Compound  Symmetry  Case  Theory  Migration barrier [eV]
stannous selenide (SnSe)  Pnma, No. 62  selenium diffusion via vacancies, ion charge: -2, path: the easiest  ML-HSE06 on a learned potential's paths  0.6